ML-r2SCAN, quasi-harmonic to first order gives ordered Cd₀.₇₅Zn₀.₂₅Se (No. 121) a r²SCAN orientation-averaged coefficient of linear thermal expansion at 300 K of 5.5 ×10⁻⁶ K⁻¹.